Approximate values from a learned model for real and hypothetical materials (not first-principles results):

ML-r2SCAN gives Ta-doped HfO<sub>2</sub> glass (4 cation % Ta) (remark: a learned potential made the glass) a static dielectric constant of 19.
ML-r2SCAN predicts that amorphous Sb26As13Te58S3 (remark: a learned potential made the glass) has a static dielectric constant of 40.
ML-r2SCAN gives amorphous Si89Co11 oxide (remark: a learned potential made the glass) a static dielectric constant of 4.1.
ML-r2SCAN gives amorphous Ti0.57Pb0.25Bi0.18O1.66 (remark: a learned potential made the glass) a static dielectric constant of 29.
ML-r2SCAN predicts that amorphous Zn0.61Al0.32La0.07O1.2 (remark: a learned potential made the glass) has a static dielectric constant of 12.
ML-r2SCAN gives amorphous silicon-carbon-hydrogen (80 at.% Si, 15 at.% C and 5 at.% H, 2.420 g/cm3) (remark: a learned potential made the glass) a static dielectric constant of 17.
ML-r2SCAN gives amorphous Ge64Se22Al14 oxide (remark: a learned potential made the glass) a static dielectric constant of 6.3.
ML-r2SCAN predicts that amorphous As0.43Se0.43Ba0.14 (remark: a learned potential made the glass) has a static dielectric constant of 15.
ML-r2SCAN gives amorphous Si0.58B0.26Ca0.16O1.71 (remark: a learned potential made the glass) a static dielectric constant of 5.2.
ML-r2SCAN gives amorphous B49Si31Al20 oxynitride with 19% N (remark: a learned potential made the glass) a static dielectric constant of 4.7.
ML-r2SCAN predicts that amorphous Si0.63Mg0.24La0.07K0.06O1.64 (remark: a learned potential made the glass) has a static dielectric constant of 6.8.
ML-r2SCAN predicts that amorphous Si57Al29B14 oxynitride with 39% N (remark: a learned potential made the glass) has a static dielectric constant of 6.6.
ML-r2SCAN gives amorphous B0.66P0.18Na0.16O1.52 (remark: a learned potential made the glass) a static dielectric constant of 4.7.
ML-r2SCAN predicts that amorphous Se0.64Ge0.23Si0.13 (remark: a learned potential made the glass) has a static dielectric constant of 8.
ML-r2SCAN predicts that amorphous Zr0.8Zn0.2O1.8 (remark: a learned potential made the glass) has a static dielectric constant of 23.
ML-r2SCAN gives amorphous silicon germanium oxynitride (Ge/(Si+Ge) = 0.18, N/(N+O) = 0.43) (remark: a learned potential made the glass) a static dielectric constant of 6.3.